# A fitted model's guesses

Crystal, Space group, Case, Method, Result
ordered AlSb0.125As0.875, F-43m, neutral Al-site vacancy (V_Al), ML-r2SCAN meta-GGA, net moment change per monovacancy (ΔM_vac) 0.004 μ_B
beryllium sulfide, F-43m, -, ML-r²SCAN+rVV10, predicted direct band gap 5.01 eV
barium gallium silicide (Ba2Ga2Si), C2/m, -, ML-r2SCAN meta-GGA, transverse elastic wave velocity vt 2.25 km/s
orthorhombic BiVO4(001) with a tetragonal BaSrTi2O6(100) [perovskite (110)] overlayer, -, -, ML-r²SCAN+rVV10, potential step due to the interface dipole -0.82 eV
intermetallic Ca2IrZn, Cmcm, -, ML-r2SCAN meta-GGA, interband contribution to ε2 at 3 eV 9.6
TiCrS(AsS4), R3, -, ML-r²SCAN+U, vibrational Helmholtz free energy at 600 K -108 meV per atom
Ag3SbSe4, Pmn21, -, ML-r2SCAN meta-GGA, largest longitudinal piezoelectric modulus d 11.5 pC/N
titanium palladium germanide (TiPdGe), P-3, -, ML-r2SCAN meta-GGA, total solar absorptance of an opaque surface 44.7 %
Y6GeAs2Te3, P-1, -, ML-r2SCAN meta-GGA, stiffness matrix element C12 30 GPa
Ca4Y3Al24Ni3Ir6, C2/m, -, ML-r2SCAN meta-GGA, stiffness matrix element C44 69.2 GPa
lanthanum cobalt molybdenum oxide (LaCoMoO6), P312, -, ML-r²SCAN+U, maximum longitudinal piezoelectric modulus e 0.54 C/m²
Sr4Li6Mg7AlPd2, P-4m2, -, ML-r2SCAN meta-GGA, Young modulus 32.3 GPa
Pt2RuAl, Fmmm, -, ML-r2SCAN meta-GGA, interband contribution to ε2 at 0.75 eV 56
Sr3Li7LaW7O25, Cmcm, -, ML-r2SCAN meta-GGA, Young modulus 213 GPa
francium silver antimonide (Fr3Ag3Sb2), R-3m, -, ML-r²SCAN+rVV10, conduction-band density-of-states effective mass 0.48 m0
Sr3Sc3V2Pd5Au4, Pmm2, -, ML-r2SCAN meta-GGA, energy width ΔE of the hyperbolic window 0.000 eV